Estimated by a model fitted to DFT

Crystal & Symmetry & System & Theory & Remark & Result \\
\hline
diamond cubic Si & Fd-3m & Te on Si's site next to interstitial Mn & surrogate HSE06 & shallow levels aren't counted & E(2+/+) - E$_{VBM}$ 0.3 eV \\
rutile GeO$_2$ & P4$_2$/mnm, tetragonal & substitutional C impurity at the O site next to a substitutional N impurity at the O site & ML-HSE06 & - & E$_{bind}$ (> 0 is attractive) for E$_F$ at the VBM 0.4 eV \\
C & Fd-3m, cubic & Cl in an interstitial position next to F in an interstitial position & ML-estimated HSE06 & - & E$_{bind}$ (> 0 is attractive) for Cl$_\text{i}$ (q = 0) + F$_\text{i}$ (q = -1) ⇌ (Cl$_\text{i}$-F$_\text{i}$) (q = -1) 1.21 eV \\
wurtzite BeO & - & migration of the La interstitial, +3 charge state & estimated r²SCAN & - & migration barrier 2.83 eV \\
α-quartz SiO$_2$ & P3$_2$21, trigonal & substitutional B impurity at the Si site next to interstitial O & estimated HSE06 & - & E$_{bind}$ (> 0 is attractive) for B$_\text{Si}$ (q = -1) + O$_\text{i}$ (q = 0) ⇌ (B$_\text{Si}$-O$_\text{i}$) (q = -1) 0.64 eV \\
hexagonal La$_2$O$_3$ & P-3m1, trigonal & substitutional Mo impurity at the La site next to Na in an interstitial position & estimated HSE06 & shallow levels aren't counted & E(0/−) - E$_{VBM}$ 4.44 eV \\
baddeleyite-type HfO$_2$ & - & substitutional F impurity at the O site next to Na in an interstitial position & ML-estimated HSE06 & - & E$_{bind}$ (> 0 is attractive) for F$_\text{O}$ (q = -1) + Na$_\text{i}$ (q = -1) ⇌ (F$_\text{O}$-Na$_\text{i}$) (q = -2) 0.63 eV \\
2H-WS2 & P63/mmc & Sb on W's site next to Si on S's site & ML-HSE06 & shallow levels aren't counted & E(0/−) - E$_{VBM}$ 0.28 eV \\